Learned estimates of DFT results (not simulated directly).

Within ML-r2SCAN, MgCuCa in P-62m, no. 189 is found to have an ε$_{2}$ at 0.5 eV excluding the intraband (Drude) term of 96.